Machine-learning estimates for real and hypothetical materials (not calculations)

At the ML-r2SCAN level, Ir2TiGe (Fm-3m, cubic) shows a cv at 298 K of 0.19 J/(g K).

According to ML-r2SCAN, LiPSe2 (Cc, monoclinic) has a cv at 298 K of 0.46 J/(g K).

According to ML-r²SCAN+U, Mg2FeNb2O8 (P-1) has a cv at 298 K of 0.58 J/(g K).

At the ML-r2SCAN level, CaRu3 (P63/mmc) shows a cv at 298 K of 0.28 J/(g K).